According to ML-hybrid DFT (HSE06), AgSrRuF6 [P-31c, no. 163] has a predicted least direct gap of 2.78 eV. At the ML-DFT (r2SCAN) level, GaCrSe3 [Pnma] shows a predicted least direct gap of 1.41 eV. According to ML-r2SCAN+U, Pr2CoHfO6 [Pbam] (remark: 4f levels left out) has a predicted least direct gap of 3.38 eV. According to ML-hybrid DFT (HSE06), CsKIn2Cl8 [C2/m] has a predicted least direct gap of 5.14 eV.